Learned estimates of DFT results for known or invented materials:

cubic H₁₆C₁₃NO₂ (space group #216) by ML-hybrid DFT (HSE06) => predicted least direct gap 3.46 eV